Approximate values: calculated results with some random noise added.

The approximate r2SCAN data give the E_rel of an interstitial in bulk Si vs. the main interface site for N in place of Ge or Si at the interface of Si0.5Ge0.5 on Si(001) (1.69×10¹⁴ per cm²) (remark: another sort of site lies lower; the alloy is an ordered stand-in) as about -0.10 eV.
The energy of an interstitial in bulk Si0.75Ge0.25 relative to the main interface site that approximate r2SCAN assigns to an interstitial Li atom at the Si0.75Ge0.25-on-Si(001) interface (1.69×10¹⁴ per cm²) (remark: the alloy is an ordered stand-in) is -0.01 eV.
The approximate r2SCAN energy at the In site in bulk In0.5Ga0.5P relative to the main interface site for substitutional Ge on the Al, Ga or In site at the In0.5Al0.5P/In0.5Ga0.5P(001) heterointerface (1.55×10¹⁴ per cm²) is about -0.09 eV.
In approximate r2SCAN, the relative energy of the interface interstitial (main interface site as zero) associated with the fluorine interstitial at the interface between In0.5Al0.5P and the In0.5Ga0.5P(001) substrate (1.55×10¹⁴ per cm²) is about 0.04 eV.
The table lists the approximate r2SCAN relative energy of the interface interstitial (main interface site as zero) for Cu as an interstitial at the interface of GaAs on Ge(110) (1.46×10¹⁴ per cm²) (remark: another sort of site lies lower) as -0.02 eV.
